Values estimated by a neural network (not first-principles results).

formula & theory & remark & result \\
\hline
AuBr(001)/MgB$_4$(001) interface, fit 2 & ML-r2SCAN+rVV10 with HSE06 band edges & - & band offset VBM(AuBr) − VBM(MgB$_4$) -0.86 eV \\
P2/c ZnWO4(010) on F-43m CuCl(110) & ML-r2SCAN+rVV10 with HSE06 band edges & - & band offset VBM(ZnWO$_4$) − VBM(CuCl) -2.49 eV \\
XeF$_2$(101)/AgCuS(001) interface & ML-r2SCAN+rVV10 with HSE06 band edges & - & band offset VBM(XeF$_2$) − VBM(AgCuS) -2.23 eV \\
F-43m CdTe(110) on P-3m1 BaMg2Bi2(0001) & ML-r2SCAN+rVV10 with HSE06 band edges & - & band offset VBM(CdTe) − VBM(BaMg$_2$Bi$_2$) -1.03 eV \\
SrCu$_2$O$_2$(100)/Ga$_7$Te$_{10}$(01$\bar{1}$2) interface & ML-r2SCAN+rVV10 with HSE06 band edges & - & band offset VBM(SrCu$_2$O$_2$) − VBM(Ga$_7$Te$_{10}$) -0.48 eV \\
Na$_3$AgO$_2$(001)/La$_2$TiO$_5$(001) interface & ML-r2SCAN+rVV10 with HSE06 band edges & - & band offset VBM(Na$_3$AgO$_2$) − VBM(La$_2$TiO$_5$) 1.75 eV \\
Pca21 PtGeSe(010) on F-43m YNiSb(100) & ML-r2SCAN+rVV10 with HSE06 band edges & - & band offset VBM(PtGeSe) − VBM(YNiSb) -0.45 eV \\
Nb$_2$O$_5$(100)/AgGaSe$_2$(110) interface & ML-r2SCAN+rVV10 with HSE06 band edges & - & band offset VBM(Nb$_2$O$_5$) − VBM(AgGaSe$_2$) -2.95 eV \\
Fm-3m LiI(100) on Pca21 ZrO2(110) & ML-r2SCAN+rVV10 with HSE06 band edges & - & band offset VBM(LiI) − VBM(ZrO$_2$) 1.89 eV \\
NdOBr(001)/rhombohedral BaTiO$_3$(11$\bar{2}$0) interface & ML-r2SCAN+rVV10 with HSE06 band edges & 4f levels left out & band offset VBM(NdOBr) − VBM(BaTiO$_3$) -0.48 eV \\
R-3m MgCN2(01-12) on Fm-3m CaS(100) & ML-r2SCAN+rVV10 with HSE06 band edges & - & band offset VBM(MgCN$_2$) − VBM(CaS) -0.90 eV \\
CaMg$_2$N$_2$(0001)/MoSe$_2$(0001) interface & ML-r2SCAN+rVV10 with HSE06 band edges & - & band offset VBM(CaMg$_2$N$_2$) − VBM(MoSe$_2$) 0.71 eV \\
P4/nmm SnO(001) on I-42d CdSnP2(110) & ML-r2SCAN+rVV10 with HSE06 band edges & - & band offset VBM(SnO) − VBM(CdSnP$_2$) 0.54 eV \\
BaI$_2$(001)/LuVO$_4$(100) interface & ML-r2SCAN+rVV10 with HSE06 band edges & - & band offset VBM(BaI$_2$) − VBM(LuVO$_4$) 2.54 eV \\
InSb(110)/cubic BN(110) interface & ML-r2SCAN+rVV10 with HSE06 band edges & - & band offset VBM(InSb) − VBM(BN) 2.72 eV \\
Ag$_2$ZnSnS$_4$(001)/Sr$_3$Sn$_2$O$_7$(100) interface, fit 2 & ML-r2SCAN+rVV10 with HSE06 band edges & - & band offset VBM(Ag$_2$ZnSnS$_4$) − VBM(Sr$_3$Sn$_2$O$_7$) 1.15 eV \\
VFeSb(110)/NiWO$_4$(120) interface & ML-r2SCAN+rVV10 with HSE06 band edges & - & band offset VBM(VFeSb) − VBM(NiWO$_4$) 2.50 eV \\
ZnF$_2$(100)/MgO(100) interface & ML-r2SCAN+rVV10 with HSE06 band edges & - & band offset VBM(ZnF$_2$) − VBM(MgO) -2.40 eV \\
Li$_2$O(111)/GaAs(111)A interface, fit 2 & ML-r2SCAN+rVV10 with HSE06 band edges & - & band offset VBM(Li$_2$O) − VBM(GaAs) -3.01 eV \\
SrO(100)/Bi$_2$Sn$_2$O$_7$(110) interface & ML-r2SCAN+rVV10 with HSE06 band edges & - & band offset VBM(SrO) − VBM(Bi$_2$Sn$_2$O$_7$) 0.50 eV \\
Cs$_2$GeF$_6$(111)/CaGe$_2$O$_5$(10$\bar{1}$) interface & ML-r2SCAN+rVV10 with HSE06 band edges & - & band offset VBM(Cs$_2$GeF$_6$) − VBM(CaGe$_2$O$_5$) -3.27 eV \\
Cmcm SnSe(010) on Ia-3 Lu2O3(110) & ML-r2SCAN+rVV10 with HSE06 band edges & - & band offset VBM(SnSe) − VBM(Lu$_2$O$_3$) 3.03 eV \\
RuAs$_2$(010)/monoclinic HfO$_2$(10$\bar{1}$) interface & ML-r2SCAN+rVV10 with HSE06 band edges & - & band offset VBM(RuAs$_2$) − VBM(HfO$_2$) 2.37 eV \\
NiWO$_4$(120)/ZnF$_2$(101) interface & ML-r2SCAN+rVV10 with HSE06 band edges & - & band offset VBM(NiWO$_4$) − VBM(ZnF$_2$) 1.95 eV \\
SrZnO$_2$(001)/polar orthorhombic ZrO$_2$(110) interface, fit 2 & ML-r2SCAN+rVV10 with HSE06 band edges & - & band offset VBM(SrZnO$_2$) − VBM(ZrO$_2$) 0.57 eV \\
ZnSb(010)/BaZrO$_3$(110) interface & ML-r2SCAN+rVV10 with HSE06 band edges & - & band offset VBM(ZnSb) − VBM(BaZrO$_3$) 3.48 eV \\
SrS(100)/CaZn$_2$As$_2$(10$\bar{1}$1) interface & ML-r2SCAN+rVV10 with HSE06 band edges & - & band offset VBM(SrS) − VBM(CaZn$_2$As$_2$) -2.27 eV \\
ScNbO$_4$(110)/polar orthorhombic ZrO$_2$(110) interface & ML-r2SCAN+rVV10 with HSE06 band edges & - & band offset VBM(ScNbO$_4$) − VBM(ZrO$_2$) -0.27 eV \\
PbTi$_3$O$_7$(001)/LaCuOS(001) interface & ML-r2SCAN+rVV10 with HSE06 band edges & - & band offset VBM(PbTi$_3$O$_7$) − VBM(LaCuOS) -1.85 eV \\
P-3m1 Ge2Sb2Te5(0001) on R-3m Bi2GeTe4(0001) & ML-r2SCAN+rVV10 with HSE06 band edges & - & band offset VBM(Ge$_2$Sb$_2$Te$_5$) − VBM(Bi$_2$GeTe$_4$) 0.44 eV \\
SnS$_2$(0001)/SiS$_2$(010) interface & ML-r2SCAN+rVV10 with HSE06 band edges & - & band offset VBM(SnS$_2$) − VBM(SiS$_2$) -0.41 eV \\
R-3m Bi2Te2S(0001) on Pmc21 AlInN2(010) [wurtzite (10-10)] & ML-r2SCAN+rVV10 with HSE06 band edges & - & band offset VBM(Bi$_2$Te$_2$S) − VBM(AlInN$_2$) 0.41 eV \\